Estimates from a network trained on simulations for known or invented materials (not calculations):

monolayer SnS/Pb(111) by ML-r2SCAN+rVV10 → unrelaxed W_sep 0.47 J/m^2
Al₃Ni₅TaZn₁₁(101) surface (space group I-4m2, tetragonal) by ML-r2SCAN → E_vac − E_F 4.42 eV
O₅PaTa (space group C2/c, monoclinic) by ML-r2SCAN → clamped-ion permittivity ε_∞ computed with the r2SCAN functional 4.99
Fm-3m ScSe(100) on Pnna GeAsSe(001) by ML-r2SCAN+rVV10 with HSE06 band edges (remark: this method failed a lab check) → n-SBH 0.68 eV
AsLi₃Se₄(001) surface (space group I-42m, tetragonal) by ML-r2SCAN+rVV10 → surface energy σ 0.41 J/m^2
AlCuK₂S₂Se₂ (space group C2/c, monoclinic) by ML-r2SCAN → ΔH_f -1.00 eV/atom
monolayer BiOI on Au(110) by ML-r2SCAN+rVV10 with HSE06 band edges (remark: this method failed a lab check) → n-SBH -0.40 eV
monolayer Bi₂Te₃/Mo(110) by ML-r2SCAN+rVV10 → unrelaxed W_sep 3.06 J/m^2
Pd (space group Fm-3m), dilute Cu solute by ML-r2SCAN → E_sol relative to the pure solute element -0.19 eV
Pa₂Rb₂S₅ (space group Cmce, orthorhombic) by ML-r2SCAN+rVV10 → ΔH_f -1.85 eV/atom
B₆HfO₁₈Sr₇ (space group R-3, rhombohedral), Be on the B site by ML-r2SCAN with HSE06 band edges (remark: further charges may be stable) → (-/0) defect level above the top of the valence band 1.51 eV
Mo₂OS₃ (space group P3m1, trigonal), one sulfur and one oxygen atom with their lattice sites swapped, charge: 0 by ML-r2SCAN+rVV10 → ΔE for site exchange of a nearby atom pair 0.28 eV
AuPd₅Sr₂ (space group Immm, orthorhombic) by ML-r2SCAN → ΔH_f -0.53 eV/atom
Al₉BGe₂O₁₉(010) surface (space group Cm, monoclinic) by ML-r2SCAN → ionisation energy 6.69 eV
Sc3Al2Ga3O12 (space group Ia-3d) by ML-HSE06 → ε_inf 3.68
P63/mmc AgAlO2(10-10) on I-42d CuAlSe2(110) by ML-r2SCAN+rVV10 (remark: this method failed a lab check) → work of separation (WoS) 0.81 J/m^2
As₈Ca₃Rh₈Y (space group P4/mmm, tetragonal) by ML-r2SCAN → shear modulus 48.6 GPa
Ca₃O₉Ru₂ (space group P-1, triclinic) by ML-r2SCAN → electron band mass 11.9 mₑ
Nb₃Pb on CdSe(10-10) by ML-r2SCAN → interfacial energy σ 0.39 J/m^2
amorphous Si69La24Ti7 oxynitride with 33% N by an ML model of a learned potential → mass density (ρ) 3.77 g/cc
amorphous Ga34Ta33Bi33 oxide by ML-r2SCAN with HSE06's shift (remark: a learned potential made the glass; this method failed a lab check) → predicted Tauc gap 4.11 eV
cubic Rb₂PbCl₆(100) contacted by cubic CoSi₂(110) by ML-r2SCAN+rVV10 with HSE06 band edges (remark: this method failed a lab check) → n-SBH 0.43 eV
B₂Co₇Y₃(02-21) surface (space group R-3m, rhombohedral) by an ML model of the study of adsorption in HSE06 (starting from r2SCAN's structures) → HSE06 adsorption energy of N -1.78 eV
amorphous Se85O15 oxide by ML-r2SCAN (remark: a learned potential made the glass) → formation energy -1.43 eV/atom
Cl₈H₂KNp (space group P-1, triclinic) by ML-r2SCAN+rVV10 → hole mass 17.5 mₑ
Ag₂SSe₃Sn₂ (space group C2, monoclinic), Ag-site vacancy by ML-DD-RSH-CAM (remark: further charges may be stable) → (-/0) defect level above the top of the valence band 0.02 eV
N₂Sb₃Sn₅(11-23) surface (space group P6₃/mmc, hexagonal) by ML-r2SCAN → adsorption energy E_ads of O at the r2SCAN level 0.26 eV
GaN₇O₂RaSi₅ (space group P1, triclinic) by ML-r2SCAN → hole mass 2.21 mₑ
Zr7Sc4InN6 (space group P42/m), (121) surface by ML-r2SCAN → adsorption energy E_ads of F at the r2SCAN level -3.21 eV
BiIn₂Te (space group I4₁/amd, tetragonal) by ML-r2SCAN+rVV10 → shear modulus 24.4 GPa
Br₃GaNa (space group P2₁/m, monoclinic) by ML-r2SCAN+rVV10 → ΔH_f -1.25 eV/atom
B₂BeCa₆N₈Zr (space group P2₁, monoclinic), N-site vacancy by ML-DD-RSH-CAM (remark: further charges may be stable) → (0/+) defect level above the top of the valence band 3.13 eV